Estimated by a model fitted to DFT

strontium(0001) grown on tantalum(111) by ML-predicted r2SCAN+rVV10 -> interface separation energy 2 J/m²
AuZn(110) grown on platinum(II) sulfide (101) by ML-predicted r2SCAN+rVV10 (remark: this method failed a lab check: work of separation) -> interface separation energy 1.7 J/m²
erbium arsenide (100) grown on copper cadmium tin sulfide (001) by ML-predicted r2SCAN+rVV10 (remark: this method failed a lab check: work of separation) -> interface separation energy 1 J/m²
diniobium carbide (01−12)–gallium(010) interface by ML-predicted r2SCAN+rVV10 (remark: this method has passed no lab check, and failed one on pairs that react) -> work of interfacial separation per unit area 3.3 J/m²